Calculated results with some random noise added

[approximate HSE06] HfZrO4 [Pc], Y_Hf-H_i pair, an ordered alloy: (0/-2) level measured from the valence band maximum = 3.63 eV